{"formula": "GaTe", "sg": "No. 12", "case": "N at the Te position, in the growth environment that most promotes this defect", "xc": "ML-r2SCAN+rVV10 with HSE06 band edges", "remark": "further charges may be stable", "defect formation enthalpy with the Fermi energy at midgap [eV]": 1.7}
{"formula": "NaNbN₂", "sg": "No. 15", "case": "Ge at the N position", "xc": "an ML model of the study of a defect (r2SCAN, against HSE06's band edges)", "remark": "further charges may be stable", "defect formation energy at mid-gap under the most favorable growth conditions [eV]": 3.4}
{"formula": "LaOF", "sg": "No. 166", "case": "Ge at the La position, in the growth environment that most promotes this defect", "xc": "ML-r2SCAN with HSE06 band edges", "remark": "further charges may be stable", "defect formation enthalpy with the Fermi energy at midgap [eV]": 2.1}
{"formula": "ordered Ca₀.₇₅Sr₀.₂₅O", "sg": "No. 65", "case": "interstitial Sr, in the growth environment that most promotes this defect", "xc": "ML-r2SCAN with HSE06 band edges", "remark": "further charges may be stable", "defect formation enthalpy with the Fermi energy at midgap [eV]": 4.1}
{"formula": "KCuMgTe₂", "sg": "No. 156", "case": "H at an interstitial site", "xc": "an ML model of the study of a defect (r2SCAN, against HSE06's band edges)", "remark": "further charges may be stable", "defect formation energy at mid-gap under the most favorable growth conditions [eV]": 1.2}
{"formula": "Cs₅Nb₂S₄Br₉", "sg": "No. 71", "case": "vacant S site, in the growth environment that most promotes this defect", "xc": "ML-r2SCAN+rVV10 with HSE06 band edges", "remark": "further charges may be stable", "defect formation enthalpy with the Fermi energy at midgap [eV]": 0.3}
{"formula": "Be₂Sn₂AsP₃", "sg": "No. 5", "case": "Zn at the Sn position", "xc": "an ML model of the study of a defect (r2SCAN, against HSE06's band edges)", "remark": "further charges may be stable", "defect formation energy at mid-gap under the most favorable growth conditions [eV]": 0.8}
{"formula": "Al₂SnO₅", "sg": "No. 63", "case": "Cu at an interstitial site", "xc": "an ML model of the study of a defect (r2SCAN, against HSE06's band edges, with one trapped carrier's self-interaction removed)", "remark": "further charges may be stable", "defect formation energy at mid-gap under the most favorable growth conditions [eV]": 1.1}
{"formula": "BaTe", "sg": "No. 225", "case": "N at the Te position, in the growth environment that most promotes this defect", "xc": "ML-r2SCAN+rVV10 with HSE06 band edges", "remark": "further charges may be stable", "defect formation enthalpy with the Fermi energy at midgap [eV]": 2.5}
{"formula": "Ag₂MgSiTe₄", "sg": "No. 121", "case": "Te-on-Si antisite, in the growth environment that most promotes this defect", "xc": "ML-r2SCAN+rVV10 with HSE06 band edges", "remark": "further charges may be stable", "defect formation enthalpy with the Fermi energy at midgap [eV]": 1.5}
{"formula": "BaTaF₇", "sg": "No. 205", "case": "Hf at the Ta position, in the growth environment that most promotes this defect", "xc": "ML-r2SCAN with HSE06 band edges", "remark": "further charges may be stable", "defect formation enthalpy with the Fermi energy at midgap [eV]": -0.8}
{"formula": "Ti3GeO8", "sg": "C222", "case": "Cl on O's site, in the growth that favours it most", "xc": "ML-r2SCAN with HSE06 band edges", "remark": "further charges may be stable", "defect formation enthalpy with the Fermi energy at midgap [eV]": 0.9}
{"formula": "PbGa2O4", "sg": "P4/nmm", "case": "N on O's site", "xc": "an ML model of the study of a defect (r2SCAN, against HSE06's band edges)", "remark": "further charges may be stable", "defect formation energy at mid-gap under the most favorable growth conditions [eV]": 2.5}
{"formula": "LaYO3", "sg": "Pnma", "case": "Pt on La's site, in the growth that favours it most", "xc": "ML-r2SCAN with HSE06 band edges", "remark": "further charges may be stable", "defect formation enthalpy with the Fermi energy at midgap [eV]": 1.7}
{"formula": "ScIrS", "sg": "No. 198", "case": "vacant Ir site, in the growth environment that most promotes this defect", "xc": "ML-r2SCAN with HSE06 band edges", "remark": "further charges may be stable", "defect formation enthalpy with the Fermi energy at midgap [eV]": 0.9}
{"formula": "BaAl₂O₄", "sg": "No. 173", "case": "Mg at the Al position, in the growth environment that most promotes this defect", "xc": "ML-r2SCAN with HSE06 band edges", "remark": "further charges may be stable", "defect formation enthalpy with the Fermi energy at midgap [eV]": 0.6}
{"formula": "BaSi₂", "sg": "No. 62", "case": "Al at the Si position, in the growth environment that most promotes this defect", "xc": "ML-r2SCAN with HSE06 band edges", "remark": "further charges may be stable", "defect formation enthalpy with the Fermi energy at midgap [eV]": 1.0}
{"formula": "BiBS3O12", "sg": "C2/c", "case": "S on B's site, in the growth that favours it most", "xc": "ML-r2SCAN with HSE06 band edges", "remark": "further charges may be stable", "defect formation enthalpy with the Fermi energy at midgap [eV]": 1.3}
{"formula": "Cu₂MgSnS₄", "sg": "No. 121", "case": "Cr at the S position, in the growth environment that most promotes this defect", "xc": "ML-r2SCAN with HSE06 band edges", "remark": "further charges may be stable", "defect formation enthalpy with the Fermi energy at midgap [eV]": 2.9}
{"formula": "MgSO2", "sg": "Cm", "case": "Mg vacancy, in the growth that favours it most", "xc": "ML-r2SCAN with HSE06 band edges", "remark": "further charges may be stable", "defect formation enthalpy with the Fermi energy at midgap [eV]": 0.4}
{"formula": "AgZn₂InS₄", "sg": "No. 121", "case": "H at an interstitial site, in the growth environment that most promotes this defect", "xc": "ML-r2SCAN with HSE06 band edges", "remark": "further charges may be stable", "defect formation enthalpy with the Fermi energy at midgap [eV]": 1.3}
{"formula": "Ba₂SiSe₄", "sg": "No. 11", "case": "Al at the Si position, in the growth environment that most promotes this defect", "xc": "ML-r2SCAN+rVV10 with HSE06 band edges", "remark": "further charges may be stable", "defect formation enthalpy with the Fermi energy at midgap [eV]": -0.4}
{"formula": "willemite (Zn₂SiO₄)", "case": "Li at the Zn position", "xc": "an ML model of the study of a defect (r2SCAN, against HSE06's band edges)", "remark": "further charges may be stable", "defect formation energy at mid-gap under the most favorable growth conditions [eV]": 0.9}
{"formula": "BaBiO₃", "sg": "No. 148", "case": "Na at an interstitial site", "xc": "an ML model of the study of a defect (r2SCAN, against HSE06's band edges, with one trapped carrier's self-interaction removed)", "remark": "further charges may be stable", "defect formation energy at mid-gap under the most favorable growth conditions [eV]": 1.8}
{"formula": "SiP", "sg": "No. 36", "case": "O at the P position, in the growth environment that most promotes this defect", "xc": "ML-r2SCAN+rVV10 with HSE06 band edges", "remark": "further charges may be stable", "defect formation enthalpy with the Fermi energy at midgap [eV]": 2.6}
{"formula": "SnS₂", "sg": "No. 186", "case": "H at an interstitial site, in the growth environment that most promotes this defect", "xc": "ML-r2SCAN+rVV10 with HSE06 band edges", "remark": "further charges may be stable", "defect formation enthalpy with the Fermi energy at midgap [eV]": 0.5}
{"formula": "ScAl3N4", "sg": "Cm", "case": "Zr on Sc's site, in the growth that favours it most", "xc": "ML-r2SCAN with HSE06 band edges", "remark": "further charges may be stable", "defect formation enthalpy with the Fermi energy at midgap [eV]": 0.2}
{"formula": "ordered Cd₀.₈Zn₀.₂S", "sg": "No. 160", "case": "F at the S position, in the growth environment that most promotes this defect", "xc": "ML-r2SCAN with HSE06 band edges", "remark": "further charges may be stable", "defect formation enthalpy with the Fermi energy at midgap [eV]": 0.4}
{"formula": "Zn₃SeO₂", "sg": "No. 164", "case": "H at the O position, in the growth environment that most promotes this defect", "xc": "ML-r2SCAN with HSE06 band edges", "remark": "further charges may be stable", "defect formation enthalpy with the Fermi energy at midgap [eV]": 0.4}
{"formula": "RbUNbO₆", "sg": "No. 74", "case": "Ta at the U position, in the growth environment that most promotes this defect", "xc": "ML-r2SCAN with HSE06 band edges", "remark": "further charges may be stable", "defect formation enthalpy with the Fermi energy at midgap [eV]": 1.1}
{"formula": "Li₂Si₅HgTe₄S₈", "sg": "No. 72", "case": "vacant Si site, in the growth environment that most promotes this defect", "xc": "ML-r2SCAN with HSE06 band edges", "remark": "further charges may be stable", "defect formation enthalpy with the Fermi energy at midgap [eV]": 2.2}
{"formula": "Tl3Ca2UTe6", "sg": "C2/m", "case": "N on Te's site", "xc": "an ML model of the study of a defect (r2SCAN+rVV10, against HSE06's band edges, with one trapped carrier's self-interaction removed)", "remark": "further charges may be stable", "defect formation energy at mid-gap under the most favorable growth conditions [eV]": 2.1}